# Machine-learning estimates for possibly hypothetical materials (not calculations)

[ML-r2SCAN meta-GGA] Mg2CoSn2 (C2/m), (100) surface: ΔE_ads(CO) at the r²SCAN level = -1.1 eV
[ML-RPBE] Ti3NbGa4 (Pmma, No. 51), (001) face: OH adsorption energy (RPBE) = -0.8 eV